Machine-learning estimates, not calculations

At the ML-HSE06 level, Ti substituting for La paired with Sr substituting for La at nearest-neighbour distance in hexagonal La2O3 shows a binding energy (positive if they attract) (between neutral defects) of 3.63 eV.

At the ML-HSE06 level, vanadium (V, which isn't a vacancy) on C's site next to interstitial N in C [Fd-3m] (remark: shallow levels aren't counted) shows a transition level above valence band (+2/+1) of 0.23 eV.